{"compound": "orthorhombic Ca3BGa", "space_group": "#63", "method": "ML-DFT (r2SCAN)", "interband ε2 averaged over 800–2500 nm": 25.6}
{"compound": "Zr6Ni7Ga16", "space_group": "Fm-3m", "method": "ML-DFT (r2SCAN)", "elastic stiffness C12 [GPa]": 101}
{"compound": "orthorhombic Zn2SnO4F2", "space_group": "#62", "system": "300 K", "method": "ML-DFT (r2SCAN)", "ω at 90% κph accumulation [1/cm]": 144}
{"compound": "tetragonal AuBr", "space_group": "#119", "method": "ML-r2SCAN + SOC", "k-linear conduction-band spin-splitting coefficient [eV Å]": 0.1898}
{"compound": "triclinic Mg2Ni2OF6", "space_group": "#2", "method": "ML-r2SCAN+U and HSE06", "n_max − n_min": 0.051}
{"compound": "trigonal La4ZrSi2I3O", "space_group": "#164", "method": "ML-r2SCAN+rVV10", "K/G": 1.72}
{"compound": "Ge86N14 glass", "method": "ML-DFT (r2SCAN)", "remark": "a learned potential made the glass", "average bond length d_avg [Å]": 2.428}
{"compound": "tetragonal LaNiAl6", "space_group": "#123", "method": "ML-DFT (r2SCAN)", "Im ε_inter at ħω = 0.75 eV": 43.1}